Estimated by a model fitted to DFT

* diamond (C), Al on C's site next to Sb on C's site: estimated HSE06 binding energy (positive if they attract) (Al_C(-1) + Sb_C(+1) → Al_C–Sb_C(0)) -0.34 eV
* monoclinic ZrO2, Ni interstitial and Ta at a site normally held by Zr on neighbouring sites: estimated HSE06 pair binding energy at total charge +1 0.22 eV
* monoclinic HfO2, In_Hf-Nb_Hf pair: surrogate HSE06 binding energy of the pair in charge state 0 0.34 eV
* alpha-Al2O3, Hf atom occupying an Al site next to P on the O site: surrogate HSE06 neutral binding energy 4.06 eV
* 4H-SiC, Si atom occupying a C site beside Cu at a Si site: ML-predicted HSE06 binding energy (positive if they attract) (Cu_Si(-1) + Si_C(0) → Cu_Si–Si_C(-1)) 1.51 eV
* bulk 2H-MoS2, 1NN complex of the Ta-on-Mo substitution with the I_S substitutional defect: surrogate HSE06 binding energy (positive if they attract) (I_S(+1) + Ta_Mo(-1) → I_S–Ta_Mo(0)) 0.55 eV
* zinc-blende GaAs, complex of a F atom occupying an As site and Na replacing a Ga atom: ML-estimated HSE06 binding energy (positive if they attract) (F_As(+2) + Na_Ga(-2) → F_As–Na_Ga(0)) 2.56 eV
* diamond cubic Si [Fd-3m], Nb on Si's site next to Sn on Si's site: estimated HSE06 equilibrium binding energy at mid-gap 0.19 eV